Estimates only: a machine-learned model predicted what each named method would give, and no value below is a calculation or measurement. Some random noise has been added.

The entry for a substitutional In atom at the Si(110) face beneath a layer of CuAl (remark: an idealized interface) records the surrogate DFT (r2SCAN) segregation energy per atom (most stable interface position minus a position inside the semiconductor) as about -1.52 eV.
The value we adopt for the surrogate DFT (r2SCAN) solute segregation energy (energy with the dopant at its preferred interface site less that with it in the semiconductor) of the BaGe₆/Si(110) interface with a single Fe interstitial (remark: an idealized interface) is about -0.9 eV.
For reference, the surrogate DFT (r2SCAN) segregation energy (dopant energy at the best interface site minus that inside the semiconductor) for a single Fe interstitial at the buried interface of CaPb₃ (relaxed from COD 5910096)-covered Si(001) (remark: an idealized interface) is -1.23 eV.
Applied to Se on a host lattice site at the boundary between Si(001) and a film of Co (hcp) (remark: an idealized interface), surrogate DFT (r2SCAN) gives the energy of segregation (dopant at the optimal interface site minus dopant in the semiconductor) as -1.4 eV.
In the case of a silver interstitial complexed with a native zirconium interstitial (Ag_i–Zr_i) in tetragonal O4 Si1 Zr1 (I41/amd), the binding energy Eb (neutral pair from neutral constituents, > 0 is attractive) from surrogate hybrid DFT (HSE06) is about -0.1 eV.
The short answer is that the surrogate DFT (r2SCAN) segregation energy (negative when the best interface site is more stable than a site inside the semiconductor) for substitutional N on the Si site at an interface site in the Zr₀.₉Al₀.₁O₁.₉₅/Si(001) stack (remark: an idealized interface; a learned potential made the glass) is about -1.7 eV.
The surrogate hybrid DFT (HSE06) prediction for the capture energy (drop in energy on adding one neutral interstitial to the neutral cluster) of a single Be3V defect in silicon-I after capturing interstitial Hf is about 3.1 eV.
Q: What is the surrogate hybrid DFT (HSE06) binding energy of the complex (isolated defects minus complex) for neutral pair from neutral constituents for the Sc-Pd pair (Sc_Ge–Pd_i) in zinc-blende SiGe (an ordered alloy)? A: 2.77 eV.
System: the Ag(111)/N-terminated Ta₂N(112̄1) (ε-Fe2N type) junction incorporating 0.60 ML of P (remark: not checked against measurements); functional: surrogate DFT (r2SCAN); relaxed adhesion energy (work per area to split the interface, minimized over which surface keeps the impurity): 0.89 J m-2.
Note that the surrogate hybrid DFT (HSE06) binding energy of the complex (> 0 is attractive) for neutral defects for Au on Ge's site next to Se on Ge's site in diamond-cubic Ge (Fd-3m) is 1.68 eV.
With the surrogate DFT (r2SCAN) functional, the segregation energy per dopant atom for substitutional Mg at the interface between ScCo and Si(110) (remark: an idealized interface) works out to about -2.2 eV.
For a system consisting of interstitial O placed at the Mo₃Si-on-Si(110) interface (remark: an idealized interface), the surrogate DFT (r2SCAN) interface segregation energy is -0.88 eV.
For reference, the surrogate hybrid DFT (HSE06) association energy (isolated defects minus complex) for neutral defects for tantalum on the zirconium site complexed with interstitial palladium (Ta_Zr–Pd_i) in zirconium(IV) silicate (#141) is 0.95 eV.
Within the surrogate r2SCAN+rVV10 approximation, the relaxed adhesion energy (work per area to split the interface, minimized over which surface keeps the impurity) for the Rh(001)/ScPO₄(100) (zircon type) interface after the addition of 7.0 N atoms per square nanometre (remark: this method failed a lab check: a work of adhesion's change between two substrates) takes the value 0.8 J m-2.
Surrogate DFT (r2SCAN) puts the interface segregation energy (lowest-energy interface site minus semiconductor bulk site) for an interstitial Co atom at the interface between HfSi₂ and SiGe(001) (remark: an idealized interface) at about -3.0 eV.
